Estimates for ideal, clean interfaces

{"compound": "monoclinic CuAl (001) on top of orthorhombic barium hydride (100)", "method": "surrogate r²SCAN+rVV10", "remark": "this method failed a lab check: work of separation", "separation work [J/m^2]": 1.45}
{"compound": "Fm-3m CaS(100) on P4/nmm LaSF(101)", "method": "surrogate r²SCAN+rVV10", "separation work [J/m^2]": 0.94}